Estimates for ideal, clean interfaces

We ran ML-estimated r2SCAN+rVV10 on orthorhombic Hf3AlN(001) on a B2 VTc(111) substrate and found that its work of separation is 4.15 J/m².